Estimated by a model fitted to DFT

compound, symmetry, system, theory, migration barrier [eV]
tetragonal ZrO2, "P42/nmc, No. 137", "vacancy-assisted diffusion of substitutional S on O sites, q = -2", estimated DFT (r2SCAN), 3.01